Ga2B (P2/m) by ML-PBEsol → shear modulus μ 39.0 GPa
WSe2 (P63/mmc), point defect Cd_i by an ML model of the study of a defect (r2SCAN+rVV10, against HSE06's band edges) (remark: further charges may be stable) → ΔH_f of the defect at E_F = E_VBM + E_g/2 in its most favorable growth limit 3.35 eV
amorphous Si79Al21 oxynitride with 40% N by ML-r2SCAN+rVV10 (remark: a learned potential made the glass) → formation energy per atom (E_form) -2.15 eV per atom
a-Al2O3-HfO2-Ta2O5 (molar ratio 35.5:58.2:6.4) by ML-r2SCAN (remark: a learned potential made the glass) → dielectric constant κ (static) 14.0
BaNi2Se3 (P41212) by ML-r2SCAN → m_h* 1.48 m_0
NaGdTi2O6 (Pmc21) by ML-r2SCAN+U, with HSE06's ε∞ → total (electronic + ionic) dielectric constant 58.9
Ni(111) on BN(0001) (layered boron nitride structure) by ML-r2SCAN+rVV10 (remark: this method failed a lab check) → interfacial cleavage energy 0.51 J/m²
TiSb3C8N8H20F24 (P1) by ML-r2SCAN+rVV10 → estimated energy gap 1.13 eV
a-Fe46Si43Nb11 by ML-r2SCAN (remark: a learned potential made the glass) → ρ 6.37 g/cm³
Al4Ga2O9 (P21/c) by ML-HSE06 → ΔE_f -2.75 eV per atom
SrNb2N4 (Fd-3m), (111) surface by ML-r2SCAN → surface energy γ 1.02 J/m²
Cu3Au(111)/GaPO4(01−12) (berlinite structure) by ML-r2SCAN+rVV10 with HSE06 band edges → barrier height Φ_Bn 2.58 eV